In place of calculations or measurements, all entries below give a machine-learned model's estimate of what the named method would yield. Some random noise has been added.

Entry for an extra Au atom between lattice sites at the junction of CuZn and Si(111) (remark: an idealized interface): surrogate r2SCAN segregation energy (energy change on moving the dopant from inside the semiconductor to its most stable interface site) = about -1.8 eV.
Evaluating the attachment energy (one extra neutral interstitial joining a neutral cluster, positive if bound) for an extra Li atom between lattice sites added to a vacancy decorated with one S on adjacent substitutional sites in Si with surrogate HSE06 gives about 2.0 eV.
For the dopant segregation energy (best interface site relative to the semiconductor interior, negative if the interface is preferred) of a single Sc interstitial at an interface site in the amorphous La0.6Sc0.4O1.5/SiGe(001) stack (remark: an idealized interface; a learned potential made the glass), surrogate r2SCAN yields -3.11 eV.
In this work, the relaxed interfacial work of separation for the interface between Rh(001) and ThO2(111) (fluorite structure) containing B at a dose of 7.4e14 cm^-2 (remark: not checked against measurements) at the surrogate r2SCAN level is about 1.1 J/m2.
